{"formula": "Al2W3Se9", "sg": "I4/mcm", "case": "at 300 K", "xc": "ML-r2SCAN+rVV10", "lattice thermal conductivity κ_pure of isotopically pure material [W m⁻¹ K⁻¹]": 13}
{"formula": "Be2AsN3", "sg": "Imm2, #44", "case": "temperature: 300", "xc": "ML-r2SCAN", "mean κ_lat at room temperature with no phonon–isotope scattering (r2SCAN phonon BTE) [W m⁻¹ K⁻¹]": 132}
{"formula": "Na10BaSn12", "sg": "I-43m, #217", "xc": "ML-r2SCAN+rVV10", "mean κ_lat at room temperature with no phonon–isotope scattering (r2SCAN phonon BTE) [W m⁻¹ K⁻¹]": 0.5}
{"formula": "MgAl2SiAs4", "sg": "Pc, #7", "case": "at T = 300 K", "xc": "ML-r2SCAN", "lattice thermal conductivity κ_pure of isotopically pure material [W m⁻¹ K⁻¹]": 27}
{"formula": "MnInAlSe4", "sg": "Amm2, #38", "case": "at T = 300 K", "xc": "ML-r2SCAN", "lattice thermal conductivity κ_pure of isotopically pure material [W m⁻¹ K⁻¹]": 4}
{"formula": "BiAlO3", "sg": "R-3, #148", "case": "at T = 300 K", "xc": "ML-r2SCAN+rVV10", "lattice thermal conductivity κ_pure of isotopically pure material [W m⁻¹ K⁻¹]": 14}
{"formula": "K2Zn3SiAs4", "sg": "Ibam, #72", "xc": "ML-r2SCAN", "mean κ_lat at room temperature with no phonon–isotope scattering (r2SCAN phonon BTE) [W m⁻¹ K⁻¹]": 1.4}
{"formula": "K2Rb23Al7HgBi16", "sg": "P-1, #2", "xc": "ML-r2SCAN", "mean κ_lat at room temperature with no phonon–isotope scattering (r2SCAN phonon BTE) [W m⁻¹ K⁻¹]": 0.25}
{"formula": "PbAlF5", "sg": "P2_1/c, #14", "xc": "ML-r2SCAN", "mean κ_lat at room temperature with no phonon–isotope scattering (r2SCAN phonon BTE) [W m⁻¹ K⁻¹]": 1.3}
{"formula": "RbTbBi4Se4S4", "sg": "R3m", "case": "at 300 K", "xc": "ML-r2SCAN+rVV10", "lattice thermal conductivity κ_pure of isotopically pure material [W m⁻¹ K⁻¹]": 1.3}
{"formula": "CsNaMgBr2Cl2", "sg": "R-3c", "xc": "ML-r2SCAN", "mean κ_lat at room temperature with no phonon–isotope scattering (r2SCAN phonon BTE) [W m⁻¹ K⁻¹]": 0.7}
{"formula": "ordered BaTe0.2S0.8", "sg": "P-1, #2", "xc": "ML-r2SCAN", "mean κ_lat at room temperature with no phonon–isotope scattering (r2SCAN phonon BTE) [W m⁻¹ K⁻¹]": 2.8}
{"formula": "HgSiN2", "sg": "Pna2_1, #33", "case": "temperature: 300", "xc": "ML-r2SCAN", "mean κ_lat at room temperature with no phonon–isotope scattering (r2SCAN phonon BTE) [W m⁻¹ K⁻¹]": 5}
{"formula": "cobalt phosphosulfide", "sg": "Pca2_1, #29", "case": "temperature: 300", "xc": "ML-r2SCAN+rVV10", "mean κ_lat at room temperature with no phonon–isotope scattering (r2SCAN phonon BTE) [W m⁻¹ K⁻¹]": 47}
{"formula": "V7O16(BO3)", "sg": "Pm", "case": "temperature: 300", "xc": "ML-r2SCAN", "mean κ_lat at room temperature with no phonon–isotope scattering (r2SCAN phonon BTE) [W m⁻¹ K⁻¹]": 2.8}
{"formula": "Fe6NiTeO13", "sg": "C2/c, #15", "case": "temperature: 300", "xc": "ML-r2SCAN", "mean κ_lat at room temperature with no phonon–isotope scattering (r2SCAN phonon BTE) [W m⁻¹ K⁻¹]": 9}
{"formula": "Na2Al3TcAgGe2O12", "sg": "I-4", "xc": "ML-r2SCAN", "mean κ_lat at room temperature with no phonon–isotope scattering (r2SCAN phonon BTE) [W m⁻¹ K⁻¹]": 2.4}
{"formula": "AgBi5Te8", "sg": "P-1, #2", "case": "at T = 300 K", "xc": "ML-r2SCAN+rVV10", "lattice thermal conductivity κ_pure of isotopically pure material [W m⁻¹ K⁻¹]": 0.6}
{"formula": "Mg2Fe3RhO8", "sg": "C2/m, #12", "case": "at T = 300 K", "xc": "ML-r2SCAN+U", "lattice thermal conductivity κ_pure of isotopically pure material [W m⁻¹ K⁻¹]": 26}
{"formula": "Ra3Zn2O5", "sg": "Immm, #71", "case": "at T = 300 K", "xc": "ML-r2SCAN+U", "lattice thermal conductivity κ_pure of isotopically pure material [W m⁻¹ K⁻¹]": 2.0}
{"formula": "MgBe2Ge2As3P3", "sg": "P2_12_12_1, #19", "xc": "ML-r2SCAN+rVV10", "mean κ_lat at room temperature with no phonon–isotope scattering (r2SCAN phonon BTE) [W m⁻¹ K⁻¹]": 14}
{"formula": "ordered Ba0.5Ca0.5Te0.5Se0.5", "sg": "R3m, #160", "case": "at T = 300 K", "xc": "ML-r2SCAN+rVV10", "lattice thermal conductivity κ_pure of isotopically pure material [W m⁻¹ K⁻¹]": 4}
{"formula": "Zn8TeSe2S5", "sg": "P-4", "case": "at 300 K", "xc": "ML-r2SCAN", "lattice thermal conductivity κ_pure of isotopically pure material [W m⁻¹ K⁻¹]": 14}
{"formula": "gallium tantalate", "sg": "Cmmm, #65", "case": "temperature: 300", "xc": "ML-r2SCAN", "mean κ_lat at room temperature with no phonon–isotope scattering (r2SCAN phonon BTE) [W m⁻¹ K⁻¹]": 13}
{"formula": "Sr2MnGeO6", "sg": "Fm-3m, #225", "case": "at T = 300 K", "xc": "ML-r2SCAN+U", "lattice thermal conductivity κ_pure of isotopically pure material [W m⁻¹ K⁻¹]": 9}
{"formula": "Cs2Rb2Si2PdO7", "sg": "Cc", "case": "at 300 K", "xc": "ML-r2SCAN", "lattice thermal conductivity κ_pure of isotopically pure material [W m⁻¹ K⁻¹]": 0.8}
{"formula": "MgGa2Te4", "sg": "Cccm, #66", "case": "at T = 300 K", "xc": "ML-r2SCAN+rVV10", "lattice thermal conductivity κ_pure of isotopically pure material [W m⁻¹ K⁻¹]": 2.3}
{"formula": "Gd3Y5Hf2SeO18", "sg": "P-1, #2", "case": "at T = 300 K", "xc": "ML-r2SCAN", "lattice thermal conductivity κ_pure of isotopically pure material [W m⁻¹ K⁻¹]": 3}
{"formula": "AuScO2", "sg": "R-3m", "case": "temperature: 300", "xc": "ML-r2SCAN", "mean κ_lat at room temperature with no phonon–isotope scattering (r2SCAN phonon BTE) [W m⁻¹ K⁻¹]": 18}
{"formula": "Ca3CuRhO6", "sg": "C2/c, #15", "case": "temperature: 300", "xc": "ML-r2SCAN", "mean κ_lat at room temperature with no phonon–isotope scattering (r2SCAN phonon BTE) [W m⁻¹ K⁻¹]": 4}
{"formula": "Cs2NiH4", "sg": "I4/mmm, #139", "case": "temperature: 300", "xc": "ML-r2SCAN", "mean κ_lat at room temperature with no phonon–isotope scattering (r2SCAN phonon BTE) [W m⁻¹ K⁻¹]": 2.5}
{"formula": "MgZn2O3", "sg": "Immm, #71", "case": "at T = 300 K", "xc": "ML-r2SCAN", "lattice thermal conductivity κ_pure of isotopically pure material [W m⁻¹ K⁻¹]": 12}